| formula | theory | remark | result |
|---|---|---|---|
| junction between SrTiO₃ and Ca₀.₅Sr₀.₅ZrO₃, pseudomorphic on KNb₀.₅Sb₀.₅O₃(001) | an ML model of a dielectric-dependent hybrid with spin–orbit coupling | this method failed a lab check | VBM of SrTiO₃ relative to Sr₀.₅Ca₀.₅ZrO₃ 0.81 eV |
| junction between SrZrO₃ and La₀.₅Bi₀.₅In₀.₅Lu₀.₅O₃, pseudomorphic on KTaO₃(001) | an ML model of a dielectric-dependent hybrid with spin–orbit coupling | this method failed a lab check | VBM of SrZrO₃ relative to La₀.₅Bi₀.₅In₀.₅Lu₀.₅O₃ -1.38 eV |